Predictions of a model fitted to DFT for materials that may not exist (not simulated directly)

c-BN(001)/HfNi₂Ga interface
functional: ML-r2SCAN with HSE06 band edges
remark: this method failed a lab check
n-type SBH: 3.04 eV

KHf2(VO4)3 (R-3c)
functional: ML-r2SCAN
predicted energy band gap: 3.45 eV

ZnSiSe₃ (P3̄1m), Zn vacancy (V_Zn)
functional: ML-HSE06
remark: further charges may be stable
(0/-) acceptor level above the valence band: 0.38 eV

Ge/a-Ca₀.₆Hf₀.₄O₁.₄ interface
functional: ML-r2SCAN with hybrid band edges
remark: a learned potential made the glass; this method failed a lab check
electron barrier from Ge into Ca₀.₆Hf₀.₄O₁.₄: 2.65 eV

bilayer InSe
functional: ML-r2SCAN+rVV10
remark: this method failed a lab check
separation energy per unit area: 0.240 J m-2

MnCr (Cmme)
functional: ML-r2SCAN
shear modulus of elasticity: 67 GPa

SbAuP₂Se₆ (P3̄1c)
functional: ML-r2SCAN and r2SCAN+rVV10
high-frequency relative permittivity: 10.9

amorphous AlSiLuScOxNy (Al:Si:Lu:Sc = 75:15:5:5, O:N = 60:40)
functional: an ML model of a learned potential
density (d): 3.31 g/cm^3

LaYO3 (Ibca), neutral O vacancy, O-rich
functional: ML-r2SCAN+U
energy of formation: 6.79 eV

Ti3Hf2Si4 (P41212), (101) surface
functional: ML-r2SCAN
surface formation energy: 2.14 J m-2

(100) AgPd₆Gd surface (Fm3̄m)
functional: ML-r2SCAN
surface formation energy: 1.51 J m-2

GaAs(110)/WRh₃ interface
functional: ML-r2SCAN with HSE06 band edges
remark: this method failed a lab check
n-type SBH: 0.59 eV

VMgBaF₆ (P2₁)
functional: ML-r2SCAN+U
predicted energy band gap: 2.74 eV

Cmcm LaRh(010) on F-43m LiAlGe(110)
functional: ML-r2SCAN+rVV10
remark: this method failed a lab check
work of separation per unit area: 1.62 J m-2

ZnGeSiO5 (P2/c), B on Si's site
functional: ML-HSE06
remark: further charges may be stable
(0/-) acceptor level above the valence band: 1.26 eV

SnCa₃O (Pm3̄m), H in an interstitial position (Hᵢ)
functional: ML-r2SCAN with HSE06 band edges
remark: further charges may be stable
(0/-) acceptor level above the valence band: 0.23 eV

TlYC₂O₆ (C2/c), Yᵢ migration, ion charge: 1, path: the easiest
functional: ML-r2SCAN on a learned potential's paths
migration barrier E_m: 1.38 eV

amorphous Si₀.₄₇Ta₀.₃₃Al₀.₂O₂.₀₆₅
functional: ML-r2SCAN+rVV10
remark: a learned potential made the glass
E: 72 GPa

Zn2Al4Ge5O18 (Cccm), (011) surface, from the bulk band edges
functional: ML-HSE06
IP: 9.06 eV

MgCu2Se3 (Cc)
functional: ML-GW (G0W0@HSE06)
predicted energy band gap: 0.49 eV

CdAg₂SiSe₄ (Pmn2₁)
functional: ML-HSE06
predicted energy band gap: 1.49 eV

(101) GaTe₂Bi surface (I4̄2d)
functional: ML-r2SCAN+rVV10
surface formation energy: 0.29 J m-2

In₀.₃₇₅Ga₀.₆₂₅As₀.₁₂₅Sb₀.₈₇₅/GaAs heterojunction (substrate: AlSb(001))
functional: ML-HSE06+SOC
remark: this method failed a lab check
hole barrier from In₀.₃₇₅Ga₀.₆₂₅As₀.₁₂₅Sb₀.₈₇₅ into GaAs: 0.19 eV

Fm-3m PbTe(110) on I4/mmm Bi2O2Se(103)
functional: ML-r2SCAN+rVV10 with HSE06 band edges
hole barrier from PbTe into Bi₂O₂Se: 0.96 eV

amorphous Si₀.₀₈Sb₀.₅₄Te₀.₃₈
functional: an ML model of a learned potential
density (d): 5.78 g/cm^3

GaN/a-P₀.₈Tm₀.₂O₂.₃ interface
functional: ML-r2SCAN with hybrid band edges
remark: a learned potential made the glass; this method failed a lab check; 4f levels left out
electron barrier from GaN into P₀.₈Tm₀.₂O₂.₃: 4.60 eV

amorphous SiO₂/HfO₂ with a mixed-oxide dipole layer (75% Yb, 25% Sc)
functional: ML-r2SCAN
remark: a learned potential made the glass; this method failed a lab check; the HfO2 is largely crystalline
V_th shift: -0.225 V

Hf(0001)/ZnGeN₂(100)
functional: ML-r2SCAN+rVV10 with HSE06 band edges
remark: this method failed a lab check
n-type SBH: 0.82 eV

AgBaLiSiO₄ (I4̄)
functional: ML-LDA
E_form: -2.49 eV atom⁻¹

OsGaSc (Imma)
functional: ML-r2SCAN
E_form: -0.52 eV atom⁻¹

Pd₃Y/a-HfSiO₄ gate stack, with 7 O/nm² at the interface
functional: ML-r2SCAN
remark: a learned potential made the glass; this method failed a lab check
gate electrode EWF: 5.22 eV

Ba₃SiS₅ (C2/c), at 300 kelvin
functional: ML-r2SCAN+rVV10
monoisotopic lattice thermal conductivity: 0.94 W m-1 K-1